Surrogate-model predictions

[surrogate HSE06] In0.5Ga0.5As, with In and Ga in alternate (001) planes (the real alloy is mostly random), Ti_int^+1: migration barrier = 1.23 eV
[surrogate HSE06] cuprite Cu2O, Mn in interstitial configuration in the 0 charge state: migration barrier = 0.3 eV
[estimated r2SCAN] wurtzite AlN, -1 state of vacancy-mediated Ta_Al (V_Al partner): diffusion barrier = 2.93 eV
[ML-r2SCAN] SiC [F-43m], migration of interstitial chromium, 3C, charge +3: activation energy for migration = 2.95 eV
[estimated r2SCAN] β-Ga2O3, Ni atom at an interstitial site with charge +3: migration energy = 0.57 eV
[ML-predicted r2SCAN] litharge-type SnO, In_i in charge state +3: migration enthalpy = 0.81 eV
[ML-estimated HSE06] tetragonal ZrO2, N on O moving with a neighbouring V_O [+1]: activation energy for migration = 1.15 eV
[ML-estimated r2SCAN] YF3 [Pnma], As migration by the interstitial mechanism, orthorhombic, charge +3: migration barrier = 1.58 eV
[ML-predicted r2SCAN] Sc2O3 [Ia-3], interstitially diffusing N in the -1 charge state, bixbyite: activation energy for migration = 1.44 eV
[ML-HSE06] garnet Y3Al5O12, C_O-V_O pair carrying total charge -2: rate-limiting migration barrier = 3.51 eV
[estimated r2SCAN] WSe2 [P63/mmc], S atom at an interstitial site with charge -2, bulk 2H: long-range migration barrier = 1.27 eV
[estimated HSE06] HfO2 [P21/c], interstitial nitrogen diffusion, monoclinic, charge +1: migration barrier = 2.47 eV
[estimated r2SCAN] zinc-blende ZnSe, Ga_i [+1]: migration energy = 0.99 eV
[estimated HSE06] La2O3, +3 state of I on the O site paired with a O vacancy, hexagonal: migration enthalpy = 1.95 eV
[surrogate r2SCAN] GeO2 [P3121], interstitial N atoms, q = 0, α-quartz: kinetic barrier to long-range diffusion = 1.34 eV
[ML-estimated HSE06] CdTe [F-43m], Co on interstitial sites, q = 0, zinc-blende: energy barrier for diffusion (excluding formation) = 0.36 eV